Surrogate-model predictions

{"formula": "CoAl(110) on TaN-ended TaN(0001) (ε-TaN structure)", "xc": "ML-estimated r2SCAN+rVV10", "remark": "this method has passed no lab check, and failed one on pairs that react", "work of separation W_sep [J/m2]": 2.65}
{"formula": "Pd₂Ge(10-10)/NaI(110) interface", "xc": "ML-estimated r2SCAN+rVV10", "remark": "this method failed a lab check: work of separation", "work of separation W_sep [J/m2]": 0.77}
{"formula": "CuAlTe₂(103)/MgO₂H₂(0001) interface", "xc": "ML-estimated r2SCAN+rVV10", "work of separation W_sep [J/m2]": 0.25}
{"formula": "BeTe(100)/InP(100) interface", "xc": "ML-estimated r2SCAN+rVV10", "work of separation W_sep [J/m2]": 1.83}